Estimates from a network trained on simulations:

ML-DFT (r2SCAN) run on Nb2CoAl3 in Ia-3, no. 206 finished: ε″ (interband, 1.5 eV) = 28.6
ML-DFT (r2SCAN) run on W4Ga3 in I4/mmm, no. 139 finished: spectral reflectance R(λ) at 450 nm = 52.3 %
ML-DFT (r2SCAN) run on Si12Ge18N3O2 in P-31m, no. 162 finished: spectral reflectance R(λ) at 450 nm = 39.9 %
ML-DFT (r2SCAN) run on Ti3Fe2Si3 in Cmcm, no. 63 finished: FM stabilisation energy against the most favourable competing order = -14 meV per magnetic atom
ML-DFT (r2SCAN) run on Ti3CPt2ZnAl2 in Amm2 finished: stiffness matrix element C33 = 292 GPa
ML-r²SCANh run on AlCu2SbTe4 in I-42m, no. 121 finished: calculated density = 5.40 g/cm3
ML-DFT (r2SCAN) run on Ba4GdCu3O9 in Pm-3n finished: reflectance trough wavelength = 655 nm
ML-r²SCAN+rVV10 run on Ag3NbS2O2 in Cmm2, no. 35, at 300 K finished: isochoric heat capacity per unit volume = 1.74 MJ/(m³ K)
ML-r²SCAN+rVV10 run on CsNa2Sb in Fm-3m, no. 225 finished: estimated volume deformation potential of the band gap a_V = -4.07 eV
ML-r²SCAN+rVV10 run on SnO2 (100) with a ScVO4 (100) overlayer finished: interfacial dipole energy = -0.45 eV
ML-r²SCAN shifted to the HSE06 gap run on Ba4Y6O13 in Iba2, no. 45 finished: photon energy hν at the 1 per micron onset of direct absorption = 4.70 eV
ML-r²SCAN+rVV10 run on CaPd2Sb2 in Pcc2, no. 27 finished: average acoustic velocity = 1.85 km/s
ML-r²SCAN+rVV10 shifted to the HSE06 gap run on Cu4HfO4 in I-42m, no. 121 finished: c-axis refractive index at 589 nm = 2.46
ML-DFT (r2SCAN) run on Nb3Ga2Cu28Ni3 in Cm finished: volume per atom = 12.1 Å^3/atom
ML-r²SCAN+rVV10 run on BaGa2Te2Se2 in Cccm finished: K = 27 GPa
ML-DFT (r2SCAN) run on KNaTmNbO5 in P4/nmm, no. 129, (112) surface plane (remark: 4f levels left out) finished: estimated surface gap = 3.42 eV